ML estimates (not simulated directly):

With ML-r2SCAN, we obtain for a-Si₀.₆₄Sc₀.₃₃Ti₀.₀₃O₁.₂₀₂N₀.₄₂₂ (remark: a learned potential made the glass) a formation energy of -2.62 eV/atom.
Calculations on a-Si₁₀As₃₁Se₅₉ with ML-r2SCAN+D3 (remark: a learned potential made the glass) yield a formation energy of -0.13 eV/atom.
Calculations on amorphous Y48Al37Si10Ti5 oxide with ML-r2SCAN (remark: a learned potential made the glass) yield a formation energy of -3.44 eV/atom.
With ML-r2SCAN+D3, we obtain for a-Ge₃₀As₉Sb₃₇Se₂₄ (remark: a learned potential made the glass) a formation energy of -0.01 eV/atom.